AlZn21Cu3B7O8 in P321 was studied in ML-r2SCAN meta-GGA, where its rigidity modulus equals 51 GPa.
a-SiO2 with a crystalline NbRu metal gate was studied in ML-r2SCAN meta-GGA (remark: a learned potential made the glass), where its W_sep (unrelaxed) equals 2.13 J/m^2.